## InAsP (P fraction 0.3125)–Si₀.₆₈₇₅Ge₀.₂₁₈₇₅Sn₀.₀₉₃₇₅ heterointerface, coherently strained to (001)-oriented GaAs
ML-HSE06 with spin–orbit coupling results
remark: this method failed a lab check
barrier height for electrons going from InAs₀.₆₈₇₅P₀.₃₁₂₅ to Si₀.₆₈₇₅Ge₀.₂₁₈₇₅Sn₀.₀₉₃₇₅: 0.25 eV

## MgZnO (Mg fraction 0.1875)–InAlN (In fraction 0.125) heterointerface, coherently strained to (0001)-oriented Mg₀.₂₅Zn₀.₇₅O
ML-HSE06 with spin–orbit coupling results
remark: this method failed a lab check
barrier height for electrons going from Mg₀.₁₈₇₅Zn₀.₈₁₂₅O to In₀.₁₂₅Al₀.₈₇₅N: 0.75 eV

## ZnSSe (Se fraction 0.875)–Al₀.₄₃₇₅Ga₀.₅₆₂₅As₀.₈₁₂₅Sb₀.₁₈₇₅ heterointerface, coherently strained to (001)-oriented GaAs
ML-HSE06 with spin–orbit coupling results
remark: this method failed a lab check
barrier height for electrons going from ZnS₀.₁₂₅Se₀.₈₇₅ to Al₀.₄₃₇₅Ga₀.₅₆₂₅As₀.₈₁₂₅Sb₀.₁₈₇₅: 0.30 eV

## GaAsSb (Sb fraction 0.3125)–Al₀.₈₁₂₅Ga₀.₁₈₇₅As₀.₃₁₂₅Sb₀.₆₈₇₅ heterointerface, coherently strained to (001)-oriented InP
ML-HSE06 with spin–orbit coupling results
remark: this method failed a lab check
barrier height for electrons going from GaAs₀.₆₈₇₅Sb₀.₃₁₂₅ to Al₀.₈₁₂₅Ga₀.₁₈₇₅As₀.₃₁₂₅Sb₀.₆₈₇₅: 0.59 eV

## SiGe (Ge fraction 0.09375)–ZnS₀.₅Se₀.₁₂₅Te₀.₃₇₅ heterointerface, coherently strained to (001)-oriented Si₀.₇₅Ge₀.₂₅
ML-HSE06 with spin–orbit coupling results
remark: this method failed a lab check
barrier height for electrons going from Si₀.₉₀₆₂₅Ge₀.₀₉₃₇₅ to ZnS₀.₅Se₀.₁₂₅Te₀.₃₇₅: 0.50 eV

## In0.0625Al0.875Ga0.0625As/In0.1875Al0.0625Ga0.75As0.625P0.375 on GaAs0.5P0.5(110)
ML-HSE06 with spin–orbit coupling results
remark: this method failed a lab check
barrier height for electrons going from In₀.₀₆₂₅Al₀.₈₇₅Ga₀.₀₆₂₅As to In₀.₁₈₇₅Al₀.₀₆₂₅Ga₀.₇₅As₀.₆₂₅P₀.₃₇₅: 0.25 eV

## In0.9375Ga0.0625As/Hg0.375Cd0.625S0.0625Se0.9375 on GaAs0.5625Sb0.4375(110)
ML-HSE06 with spin–orbit coupling results
remark: this method failed a lab check
barrier height for electrons going from In₀.₉₃₇₅Ga₀.₀₆₂₅As to Hg₀.₃₇₅Cd₀.₆₂₅S₀.₀₆₂₅Se₀.₉₃₇₅: -0.23 eV

## In₀.₈₇₅Ga₀.₁₂₅P₀.₆₈₇₅Sb₀.₃₁₂₅–InAlAs (In fraction 0.375) heterointerface, coherently strained to (110)-oriented InP
ML-HSE06 with spin–orbit coupling results
remark: this method failed a lab check
barrier height for electrons going from In₀.₈₇₅Ga₀.₁₂₅P₀.₆₈₇₅Sb₀.₃₁₂₅ to In₀.₃₇₅Al₀.₆₂₅As: 0.31 eV

## SiGe (Ge fraction 0.96875)–SiGe (Ge fraction 0.65625) heterointerface, coherently strained to (110)-oriented GaAs
ML-HSE06 with spin–orbit coupling results
remark: this method failed a lab check
barrier height for electrons going from Si₀.₀₃₁₂₅Ge₀.₉₆₈₇₅ to Si₀.₃₄₃₇₅Ge₀.₆₅₆₂₅: -0.05 eV

## GaSb–GaAsSb (Sb fraction 0.8125) heterointerface, coherently strained to (001)-oriented InP₀.₇₅Sb₀.₂₅
ML-HSE06 with spin–orbit coupling results
remark: this method failed a lab check
barrier height for electrons going from GaSb to GaAs₀.₁₈₇₅Sb₀.₈₁₂₅: -0.24 eV

## Al₀.₉₃₇₅Ga₀.₀₆₂₅As₀.₅₆₂₅P₀.₄₃₇₅–AlAsP (P fraction 0.25) heterointerface, coherently strained to (110)-oriented Ge
ML-HSE06 with spin–orbit coupling results
remark: this method failed a lab check
barrier height for electrons going from Al₀.₉₃₇₅Ga₀.₀₆₂₅As₀.₅₆₂₅P₀.₄₃₇₅ to AlAs₀.₇₅P₀.₂₅: 0.01 eV

## In₀.₁₈₇₅Al₀.₁₂₅Ga₀.₆₈₇₅As–Al₀.₁₈₇₅Ga₀.₈₁₂₅As₀.₇₅P₀.₂₅ heterointerface, coherently strained to (110)-oriented Zn₀.₄₃₇₅Mg₀.₅₆₂₅S
ML-HSE06 with spin–orbit coupling results
remark: this method failed a lab check
barrier height for electrons going from In₀.₁₈₇₅Al₀.₁₂₅Ga₀.₆₈₇₅As to Al₀.₁₈₇₅Ga₀.₈₁₂₅As₀.₇₅P₀.₂₅: 0.27 eV

## InAs0.375P0.625/Zn0.0625Cd0.9375Se on InAs(001)
ML-HSE06 with spin–orbit coupling results
remark: this method failed a lab check
barrier height for electrons going from InAs₀.₃₇₅P₀.₆₂₅ to Zn₀.₀₆₂₅Cd₀.₉₃₇₅Se: 0.03 eV

## ZnO–AlGaN (Al fraction 0.3125) heterointerface, coherently strained to (0001)-oriented GaN
ML-HSE06 with spin–orbit coupling results
remark: this method failed a lab check
barrier height for electrons going from ZnO to Al₀.₃₁₂₅Ga₀.₆₈₇₅N: 0.73 eV

## InGaSb (In fraction 0.25)–Al₀.₈₇₅Ga₀.₁₂₅As₀.₀₆₂₅Sb₀.₉₃₇₅ heterointerface, coherently strained to (001)-oriented InP
ML-HSE06 with spin–orbit coupling results
remark: this method failed a lab check
barrier height for electrons going from In₀.₂₅Ga₀.₇₅Sb to Al₀.₈₇₅Ga₀.₁₂₅As₀.₀₆₂₅Sb₀.₉₃₇₅: 0.13 eV

## Al0.125Ga0.875As/In0.5Al0.125Ga0.375As0.625P0.375 on GaAs(001)
ML-HSE06 with spin–orbit coupling results
remark: this method failed a lab check
barrier height for electrons going from Al₀.₁₂₅Ga₀.₈₇₅As to In₀.₅Al₀.₁₂₅Ga₀.₃₇₅As₀.₆₂₅P₀.₃₇₅: -0.15 eV